Properties predicted by machine learning for possibly hypothetical materials (not first-principles results):

Formula; Functional; Remark; Result
junction between KTaO3 and Pb0.5Ca0.5SnO3, strained to YAl0.25Lu0.75O3 (001); an ML model of a dielectric-dependent hybrid + spin-orbit coupling; this method failed a lab check; valence-band edge of the first layer above that of the second layer -0.77 eV
film of fluorite-type NiSi2 (110) on fergusonite PrNbO4 (010), fit 3; ML-r²SCAN+rVV10; this method failed a lab check; work of separation W_sep 0.64 J/m²
bilayer Zr2Te3O10; ML-r²SCAN+rVV10; this method failed a lab check; ideal work of separation 0.473 J/m²
MgGa2/AlGaN2 (0001) Schottky junction; ML-r2SCAN meta-GGA; -; interfacial energy 0.90 J/m²